# Properties predicted by machine learning for materials that may not exist

## Im-3m W(110)/P6322 CaTa4O11(11-22) stack
ML-r²SCAN+rVV10 with HSE06 band edges results
remark: this method failed a lab check
n-type SBH: 1.15 eV

## amorphous Ti53La38Y9 oxide
ML-r²SCAN+rVV10 results
remark: a learned potential made the glass
volumetric mass density: 5.11 g/cm^3

## MgZr6N8 in P3m1
ML-HSE06 hybrid DFT results
predicted VBM–CBM gap: 0.00 eV

## amorphous Ge0.68Zr0.32O2
ML-r²SCAN+rVV10 results
remark: a learned potential made the glass
Young's modulus (Y): 72 GPa

## Ga2Ni2SnSi3 in P-1
ML-r2SCAN meta-GGA results
ħω_p: 5.12 eV

## Ti2RuO6 in Ibam, (011) face
ML-r2SCAN meta-GGA results
valence band maximum below the vacuum level: 6.24 eV

## amorphous As47Ge20Se7Te26
ML-r²SCAN+D3 results
remark: a learned potential made the glass
predicted electronic band gap ignoring tail states: 1.15 eV

## Ba3Ga2MnO8 in P-3m1
ML-r2SCAN meta-GGA results
effective mass of holes: 4.5 m_0

## La12SiPd4N in P21/c
ML-r2SCAN meta-GGA results
predicted VBM–CBM gap: 0.00 eV

## Mg4NiEu3O8 in C2/m, (40-1) surface
ML-r²SCAN+U results
E_surf: 1.02 J/m2

## amorphous Ca77Cu23 oxide
ML-r²SCAN+rVV10 results
remark: a learned potential made the glass
Young's modulus (Y): 71 GPa

## MnSn2(BO3)2 in C2/m, (40-1) surface
ML-r²SCAN+U+rVV10 results
valence band maximum below the vacuum level: 5.00 eV

## amorphous Al34C17N49 (ρ = 2.666 g/cm³)
ML-r²SCAN+rVV10 results
remark: a learned potential made the glass
Young's modulus (Y): 278 GPa

## LiZnBeGaS4 in Pc
ML-r2SCAN meta-GGA results
r2SCAN high-frequency relative permittivity: 4.91

## Al4As3P in Pmm2
ML-r2SCAN meta-GGA results
incompressibility: 80 GPa

## AlAs(110) contacted by LaIr5
ML-r2SCAN meta-GGA results
interfacial energy γ: -0.33 J/m2